Formula  Symmetry  System  Method  Result
LiK2AsO4  C2/m  -  ML-r2SCAN  mean lattice thermal conductivity with one isotope of each element at 300 K by the Boltzmann equation in r2SCAN 1.3 W/(m K)
johachidolite AlCaB3O7  -  300 K  ML-r2SCAN  isotopically pure lattice thermal conductivity 10 W/(m K)
VCsP2S7  C2  300 K  ML-r2SCAN+rVV10  isotopically pure lattice thermal conductivity 0.7 W/(m K)
AlSe3  P-1  temperature: 300  ML-r2SCAN+rVV10  mean lattice thermal conductivity with one isotope of each element at 300 K by the Boltzmann equation in r2SCAN 2.1 W/(m K)
Sr4SiAs4  P-43n  temperature: 300  ML-r2SCAN+rVV10  mean lattice thermal conductivity with one isotope of each element at 300 K by the Boltzmann equation in r2SCAN 2.3 W/(m K)
ZnGd2O4  C2/m  -  ML-r2SCAN  mean lattice thermal conductivity with one isotope of each element at 300 K by the Boltzmann equation in r2SCAN 2.7 W/(m K)
potassium pentavanadate  P2/m  300 K  ML-r2SCAN  isotopically pure lattice thermal conductivity 1.1 W/(m K)
La2Si4Sn2Bi4O21  P-3  300 K  ML-r2SCAN  isotopically pure lattice thermal conductivity 1.7 W/(m K)
Ba2GeTe5  Cm  300 K  ML-r2SCAN+rVV10  isotopically pure lattice thermal conductivity 0.4 W/(m K)
SiSnGe8Te11  P1  -  ML-r2SCAN+rVV10  mean lattice thermal conductivity with one isotope of each element at 300 K by the Boltzmann equation in r2SCAN 0.9 W/(m K)
Sn2Be3GeN6  Pna21  temperature: 300  ML-r2SCAN  mean lattice thermal conductivity with one isotope of each element at 300 K by the Boltzmann equation in r2SCAN 19 W/(m K)
Cs4Si2CaSe  Pmmn  temperature: 300  ML-r2SCAN  mean lattice thermal conductivity with one isotope of each element at 300 K by the Boltzmann equation in r2SCAN 0.4 W/(m K)